# Estimates from a network trained on simulations for materials that may not exist

compound, method, remark, electron barrier [eV]
Ta2Si on β-Ga2O3(100), ML-r2SCAN with HSE06 band edges, this method failed a lab check, 0.3
MoIr–AlGaAs2(001) interface, ML-r2SCAN with HSE06 band edges, this method failed a lab check, 0.9
PtTe2–diamond(001) interface, ML-r2SCAN with HSE06 band edges, this method failed a lab check, 4.1
Fe on diamond(111), ML-r2SCAN with HSE06 band edges, this method failed a lab check, 4.1
Ni3B on β-Ga2O3(-201), ML-r2SCAN with HSE06 band edges, this method failed a lab check, 0.3
LaPb3–SiGe(001) interface, ML-r2SCAN with HSE06 band edges, this method failed a lab check, 0.4
IrTe2–GaN(000-1) interface, ML-r2SCAN with HSE06 band edges, this method failed a lab check, 2.3
V3Pd–ZnO(10-10) interface, ML-r2SCAN with HSE06 band edges, this method failed a lab check, -0.2